(110)-oriented V2Zn2BiAuO6 surface (space group Imm2, orthorhombic), from the bulk band edges / ML-HSE06 / ionization energy 4.86 eV
MAX-phase Ti2AlN(10-10)/cubic BaZrO3(100) / ML-r2SCAN+rVV10 (remark: this method failed a lab check) / work of separation 1.26 J/m²
CuSc2PS2 (space group R3, rhombohedral) / ML-r2SCAN / predicted band gap 0.53 eV
Al3Sc(111) coating on HfO2(−111) (baddeleyite structure) / ML-r2SCAN+rVV10 (remark: this method failed a lab check) / work of separation 1.22 J/m²
In0.6875Al0.3125P/InAs0.875P0.125 heterojunction grown on InP(001) / ML-HSE06+SOC (remark: this method failed a lab check) / electron barrier from the first layer into the second -0.83 eV
a-Si15.5Ca9.4In7.5Zr5.3O62.3 / ML-r2SCAN+rVV10 (remark: a learned potential made the glass) / density 3.87 g/cm³
(20-3)-oriented ScRhPtAu surface (space group C2/m, monoclinic) / ML-r2SCAN / work function 4.58 eV
NaRb2USe4 (space group P2/m) / ML-r2SCAN+rVV10 / hole mass 2.34 m_e